compound	space group	system	functional	result
Pd6Zn2C	P4/mmm	(111) surface	ML-RPBE	adsorption energy of H by RPBE -0.50 eV
gamma-Li3PO4	-	(210)-oriented surface	an ML model of the study of adsorption in HSE06+D4 (starting from r2SCAN's structures)	adsorption energy of NH3 by HSE06+D4 -0.93 eV
VZn	Cmcm	(111) surface	ML-RPBE	adsorption energy of CO by RPBE -1.63 eV
KY3Te4	Pm-3m	(100) surface	ML-RPBE	adsorption energy of O by RPBE -1.01 eV